a Ga₀.₅₆₂₅Al₀.₄₃₇₅As/Al₀.₉₃₇₅In₀.₀₆₂₅As heterostructure, (001) orientation, at the in-plane lattice constant of In₀.₃₇₅Al₀.₆₂₅As was studied in ML-HSE06 with spin–orbit coupling (remark: this method failed a lab check), where its CBO (In₀.₀₆₂₅Al₀.₉₃₇₅As − Al₀.₄₃₇₅Ga₀.₅₆₂₅As) equals -0.05 eV.